ML estimates:

When amorphous As29B27S44 is calculated with ML-r2SCAN+rVV10 (remark: a learned potential made the glass), the energy of formation from the elements is -0.30 eV per atom.

We ran ML-r2SCAN+rVV10 on Hf-Zn-La-O glass (cation ratio Hf:Zn:La = 72:19:9) (remark: a learned potential made the glass) and found that its energy of formation from the elements is -3.44 eV per atom.

We ran ML-r2SCAN+rVV10 on amorphous Ba49Si35La16 oxide (remark: a learned potential made the glass) and found that its energy of formation from the elements is -3.29 eV per atom.

When amorphous Si51Pb49 oxide is calculated with ML-r2SCAN+rVV10 (remark: a learned potential made the glass), the energy of formation from the elements is -2.32 eV per atom.

When gallium-silicon-tellurium glass (26 at.% Ga, 48 at.% Si and 26 at.% Te) is calculated with ML-r2SCAN+rVV10 (remark: a learned potential made the glass), the energy of formation from the elements is 0.04 eV per atom.

When Si-Al-P-O glass (cation ratio Si:Al:P = 75:14:11) is calculated with ML-r2SCAN+rVV10 (remark: a learned potential made the glass), the energy of formation from the elements is -2.91 eV per atom.

We ran ML-r2SCAN meta-GGA on nickel-yttrium-oxygen glass (68 at.% Ni, 17 at.% Y and 15 at.% O) (remark: a learned potential made the glass) and found that its energy of formation from the elements is -0.67 eV per atom.

We ran ML-r2SCAN meta-GGA on calcium-titanium-hafnium glass (79 at.% Ca, 11 at.% Ti and 10 at.% Hf) (remark: a learned potential made the glass) and found that its energy of formation from the elements is 0.19 eV per atom.

When Al-In-W-O glass (cation ratio Al:In:W = 75:16:9) is calculated with ML-r2SCAN+rVV10 (remark: a learned potential made the glass), the energy of formation from the elements is -2.87 eV per atom.

When amorphous Ti59Al27Ge14 oxide is calculated with ML-r2SCAN+rVV10 (remark: a learned potential made the glass), the energy of formation from the elements is -3.04 eV per atom.

We ran ML-r2SCAN+rVV10 on amorphous Se49Ta30Zr21 oxide (remark: a learned potential made the glass) and found that its energy of formation from the elements is -2.26 eV per atom.

We ran ML-r2SCAN+rVV10 on amorphous Hf46Nb24Y20Bi10 oxide (remark: a learned potential made the glass) and found that its energy of formation from the elements is -3.36 eV per atom.

We ran ML-r2SCAN+rVV10 on antimony-selenium glass (14 at.% Sb and 86 at.% Se) (remark: a learned potential made the glass) and found that its energy of formation from the elements is 0.02 eV per atom.

We ran ML-r2SCAN+rVV10 on tungsten-tellurium-selenium glass (3 at.% W, 35 at.% Te and 62 at.% Se) (remark: a learned potential made the glass) and found that its energy of formation from the elements is 0.07 eV per atom.

When Al/Y-doped TeO2 glass (19 cation % Al and 5 cation % Y) is calculated with ML-r2SCAN+rVV10 (remark: a learned potential made the glass), the energy of formation from the elements is -1.55 eV per atom.

We ran ML-r2SCAN meta-GGA on iron-tantalum-molybdenum-phosphorus glass (63 at.% Fe, 15 at.% Ta, 13 at.% Mo and 9 at.% P) (remark: a learned potential made the glass) and found that its energy of formation from the elements is 0.05 eV per atom.

We ran ML-r2SCAN+rVV10 on amorphous Hf59Cr41 oxide (remark: a learned potential made the glass) and found that its energy of formation from the elements is -3.04 eV per atom.

When Al42.2Zr1.3O37.9N18.7 glass is calculated with ML-r2SCAN+rVV10 (remark: a learned potential made the glass), the energy of formation from the elements is -2.56 eV per atom.

We ran ML-r2SCAN+rVV10 on Hf-P-Ti-O glass (cation ratio Hf:P:Ti = 57:40:3) (remark: a learned potential made the glass) and found that its energy of formation from the elements is -3.20 eV per atom.

We ran ML-r2SCAN+rVV10 on Si0.136C0.716N0.148:H glass (12 at.% H, mass density 2.891 g cm⁻³) (remark: a learned potential made the glass) and found that its energy of formation from the elements is 0.20 eV per atom.

We ran ML-r2SCAN+rVV10 on SiB0.333C0.2N0.689 glass (mass density 2.865 g cm⁻³) (remark: a learned potential made the glass) and found that its energy of formation from the elements is -0.41 eV per atom.

We ran ML-r2SCAN+rVV10 on amorphous Zr48Si31Nb21 oxide (remark: a learned potential made the glass) and found that its energy of formation from the elements is -3.24 eV per atom.

When In-Al-Zn-O glass (cation ratio In:Al:Zn = 53:27:20) is calculated with ML-r2SCAN+rVV10 (remark: a learned potential made the glass), the energy of formation from the elements is -2.13 eV per atom.

We ran ML-r2SCAN+rVV10 on Ti-Ga-Si-O glass (cation ratio Ti:Ga:Si = 63:23:14) (remark: a learned potential made the glass) and found that its energy of formation from the elements is -2.98 eV per atom.

When iron-strontium-cobalt-gallium glass (74 at.% Fe, 11 at.% Sr, 10 at.% Co and 5 at.% Ga) is calculated with ML-r2SCAN meta-GGA (remark: a learned potential made the glass), the energy of formation from the elements is 0.14 eV per atom.

When amorphous Zr53Cu19Ni16Si12 is calculated with ML-r2SCAN meta-GGA (remark: a learned potential made the glass), the energy of formation from the elements is -0.30 eV per atom.

When amorphous Ca50Ge29W21 oxide is calculated with ML-r2SCAN+rVV10 (remark: a learned potential made the glass), the energy of formation from the elements is -2.59 eV per atom.

We ran ML-r2SCAN+rVV10 on Al-Zr-Sc-Mg-O glass (cation ratio Al:Zr:Sc:Mg = 45:32:16:7) (remark: a learned potential made the glass) and found that its energy of formation from the elements is -3.45 eV per atom.

We ran ML-r2SCAN+rVV10 on W/Ta-doped B2O3 glass (16 cation % W and 6 cation % Ta) (remark: a learned potential made the glass) and found that its energy of formation from the elements is -2.46 eV per atom.

We ran ML-r2SCAN+rVV10 on Si-K-B-O glass (cation ratio Si:K:B = 55:23:22) (remark: a learned potential made the glass) and found that its energy of formation from the elements is -2.78 eV per atom.

We ran ML-r2SCAN+rVV10 on strontium-selenium-sulfur glass (31 at.% Sr, 53 at.% Se and 16 at.% S) (remark: a learned potential made the glass) and found that its energy of formation from the elements is -1.10 eV per atom.

When molybdenum-copper glass (69 at.% Mo and 31 at.% Cu) is calculated with ML-r2SCAN meta-GGA (remark: a learned potential made the glass), the energy of formation from the elements is 0.34 eV per atom.